# Properties predicted by machine learning for real and hypothetical materials

## (011̄1)-oriented Te36 Zr19 surface (P3̄m1, No. 164)
ML-RPBE results
E_ads of OH (RPBE): -1.03 eV

## Ca2Y2Hf4N7 (P-3m1)
ML-DFT-r2SCAN results
free-carrier plasma frequency: 3.37 eV

## Al2 B6 Zn1 (P6/mmm, No. 191), neutral B vacancy defect, boron chemical potential at its upper limit
ML-DFT-r2SCAN results
energy of formation: 1.34 eV

## As1 Ca2 P1 Zn1 (P2₁/m, No. 11)
ML-DFT-r2SCAN results
r2SCAN electronic dielectric constant: 8.7

## Al1 O7 Sb1 Sn1 Sr2 (P1̄, No. 2)
ML-DFT-r2SCAN results
hole effective mass: 2.10 m0

## Pr2GeBr2 (P-3m1)
ML-r²SCAN+rVV10 results
hole effective mass: 1.30 m0

## a-Hf-Al-Sc-O-N (cation ratio Hf:Al:Sc = 75:20:5, N/(N+O) = 0.25)
ML-DFT-r2SCAN results
remark: a learned potential made the glass
static dielectric constant: 19.9

## (101̄)-oriented Be4 Li4 N1 P3 surface (C2/m, No. 12)
an ML model of the study of adsorption in HSE06+D4 (starting from r²SCAN+rVV10's structures) results
E_ads of CO (HSE06+D4): -0.62 eV

## Cu1 F4 N1 O1 (I4cm, No. 108)
ML-r²SCAN+rVV10 and HSE06 results
ε∞: 2.51

## Ir6 Si5 (Ibam, No. 72)
ML-DFT-r2SCAN results
ħω_p (r²SCAN): 2.81 eV

## a-GeZnOx (Ge:Zn = 84:16)
ML-DFT-r2SCAN results
remark: a learned potential made the glass
static dielectric constant: 7.02

## Ag1 Ni4 Ti5 (P4/mmm, No. 123)
ML-DFT-r2SCAN results
elastic shear modulus: 46.8 GPa